Machine-learning estimates for known or invented materials:

ML-r2SCAN+rVV10 with HSE06 band edges run on Pnma TiSi(210) on C2/m Sb2AsS2(20-1) (remark: this method failed a lab check) finished: electron Schottky barrier = 0.35 eV
an ML model of a dielectric-dependent hybrid + SOC run on PbHfO₃/K₀.₅Na₀.₅SbO₃, strained to KTa₀.₅Nb₀.₅O₃ (001) (remark: this method failed a lab check) finished: Ev(first layer) - Ev(second layer) = 1.24 eV
ML-r2SCAN meta-GGA run on amorphous N40Si49C11 at 3.084 g/cm³ (remark: a learned potential made the glass) finished: static relative permittivity = 10.8
ML-r2SCAN+rVV10 run on GaPSe₃S (space group P1) finished: effective hole mass = 0.84 m0